| Crystal | Space group | Theory | Remark | Result |
|---|---|---|---|---|
| Be2 Hf1 | P6/mmm | ML-PBEsol + spin-orbit coupling | - | electron-phonon resistivity at 300 K 19.0 μΩ·cm |
| P6₃/mcm Hf₅Ge₃(101̄0)/P6₃/mmc Cr₂AlC(0001) stack | - | ML-r²SCAN+rVV10 | this method failed a lab check | work of separation 4.65 J/m^2 |